Neural-network predictions for possibly hypothetical materials.

Compound  Space group  Case  Functional  Remark  Result
monolayer WSSe (S side down) on Mo(110)  -  -  ML-r2SCAN+rVV10 with HSE06 band edges  this method failed a lab check  electron barrier 0.62 eV
Ca4MgF10  I4/m, #87  Ru_Mg center  ML-r2SCAN with HSE06 band edges  further charges may be stable  transition level above valence band (0/-1) 7.63 eV
a-Zr0.7H0.25O0.05 (mass density 1.844 g cm⁻³)  -  -  ML-r2SCAN+rVV10  a learned potential made the glass  Young's modulus 79 GPa
Li2CrO4·2H2O  P212121  -  ML-r²SCAN  -  shear modulus 18.2 GPa
amorphous Si78Hf22 oxide  -  -  ML-r2SCAN+rVV10  a learned potential made the glass  Young's modulus 70 GPa
ReGaSi  P4/nmm, #129  temperature: 300  ML-r²SCAN  -  mean lattice thermal conductivity with one isotope of each element at 300 K by the Boltzmann equation in r2SCAN 17.2 W/(m K)
Fm-3m Cs2PbCl6(110) on I4mm Pb2ZrTiO6(110) [perovskite (100)]  -  -  ML-r2SCAN+rVV10 with HSE06 band edges  -  valence offset (film less substrate) -1.91 eV
Si/Si0.5Ge0.375Sn0.125 on Si0.40625Ge0.59375(001)  -  -  ML-HSE06 + SOC  this method failed a lab check  electron barrier from the first layer into the second 0.48 eV
amorphous Al69Si31 oxynitride with 50% N  -  -  ML-r2SCAN+rVV10  a learned potential made the glass  formation energy -2.14 eV/atom
Sr2InZn6  P-3m1, #164  -  ML-r²SCAN  -  plasma frequency 4.90 eV
CrTiNbO6  P42nm, #102  (100) surface, from the bulk band edges  ML-HSE  -  ionization potential 8.45 eV
InGeSe  R-3m, #166  (0001) surface  ML-RPBE  -  adsorption energy of N by RPBE 2.97 eV
nickel containing dissolved chromium at 400 kelvin  -  -  ML-r²SCAN  -  free energy of segregation to grain boundaries -0.20 eV
tetragonal BaTiO3 (100) with a body-centered cubic Nb (110) overlayer  -  -  ML-r2SCAN+rVV10 with HSE06 band edges  this method failed a lab check  electron barrier 0.15 eV
Ba2HgO2At2  C2/m  -  ML-r2SCAN+rVV10  -  electron effective mass 0.40 m_e
NiSi2 deposited on Ge (110)  -  -  ML-r²SCAN  -  interface energy 0.85 J/m²
Al8BiP7  F-43m  -  ML-HSEsol  -  static dielectric constant 10.0
amorphous Zr43Y29Si28 oxynitride with 30% N  -  -  ML-r2SCAN with HSE06's shift  a learned potential made the glass; this method failed a lab check  estimated Tauc gap 3.79 eV
TiMnRhSi  F-43m, #216  Mn_i migration, path: the easiest  ML-r2SCAN on a learned potential's paths  -  migration barrier 0.71 eV
Ga6N5  P3m1, #156  (10-10) surface  an ML model of the study of adsorption in HSE06 (starting from r2SCAN's structures)  -  adsorption energy of CO by HSE06 -0.96 eV
RaAg2SnSe4  I222, #23  Al_Sn center  ML-HSE  further charges may be stable  transition level above valence band (0/-1) 0.04 eV
Sn on CdS(0001)  -  -  ML-r²SCAN  -  interface energy 0.27 J/m²
YMg3Si2  Cmcm  (010) surface  ML-r²SCAN  -  work function 3.22 eV
CoGa2O4 (cobalt gallate)  I41/amd, #141  -  ML-r2SCAN+U and HSE06  -  static dielectric constant 10.6